Machine-learning estimates, not calculations

When F-43m GaSb(111)B on R3m Sb2TeSe2(0001) is calculated with surrogate r²SCAN+rVV10, the work of separation is 0.24 J/m^2.

We ran surrogate r²SCAN+rVV10 on LuN(100) covered by Cu2WS4(001) and found that its work of separation is 0.6 J/m^2.